| Compound | Theory | Remark | Result |
|---|---|---|---|
| MgO(001) covered by Li(110) | ML-r2SCAN+rVV10 with HSE06 band edges | - | Schottky barrier Φ_n 2.0 eV |
| C2/m NbSb2(001) on Pnma PdSi(111) | ML-r2SCAN+rVV10 | this method failed a lab check | work of separation 2.8 J/m2 |